Estimates, from a fitted model

For each compound: ML-estimated transverse velocity [km/s]; ML-estimated thermal conductivity [W/mK]; ML-estimated average atomic volume [Å³ per atom]
GaMoS3 = 2.68, 4.46, 19.5
Fe2O = 2.62, 10.8, 11.0
MgN2 = 4.20, 13.6, 11.4
Ba0.92Ni4Sb1.57Sn10.43 = 2.25, 16.9, 22
K8Zn16.74Cu1.26Sb28 = 1.95, 1.30, 28
InMo3CN = 3.48, 16.4, 13.1
Sm0.02Tb0.98 = 1.68, 7.4, 32
HfAl2Ag2Se6 = 1.80, 0.52, 24
Sc2Ni = 2.29, 3.41, 18.9
Ca0.57La0.43As2Fe = 2.70, 1.76, 20
ZrTi2 = 2.56, 16.3, 19.6
Cu2Ga0.09Ge0.91Se3 = 2.02, 1.57, 22
Eu2ZnAg3 = 1.49, 18.3, 24
Li2C3H27N8 = 2.50, 1.69, 8.1
ScNi3 = 3.03, 26.9, 12.8
Zr2C = 3.18, 33.1, 17.0
Al2(FeGe)3 = 3.43, 3.90, 13.8
Mg3Sc2Cr6Ge4C3 = 3.76, 4.26, 13.7
Y3In5O12 = 3.30, 7.3, 13.4
Sr2OSi3 = 3.40, 3.26, 22
F = 1.38, 2.33, 15.2
hexagonal Y0.85Tm0.15 (P63/mmc, hexagonal) = 2.26, 10.9, 33
Hf4SrN2 = 2.69, 13.4, 17.6
LuNi0.9Co0.1Sb = 2.58, 2.99, 20
Au0.98N0.02 = 1.17, 168, 16.9